Estimates for ideal, clean interfaces

compound & method & remark & work of separation [J/m²] \\
\hline
P63/mmc Hf(0001) on F-43m SiGe(110) & ML-estimated r2SCAN+rVV10 & this method failed a lab check: work of separation & 3.52 \\
cubic LaPd3(111) grown on hexagonal K3Sb(0001) & ML-estimated r2SCAN+rVV10 & this method failed a lab check: work of separation & 1.09 \\